Estimates for ideal, clean interfaces

compound, functional, remark, work of separation W_sep [J m-2]
film of cubic YRh2(110) on tetragonal V3S(110), ML-r2SCAN+rVV10, -, 3.52
film of cubic ScAl3(110) on cubic SrZrO3(110), ML-r2SCAN+rVV10, this method failed a lab check: work of separation, 1.95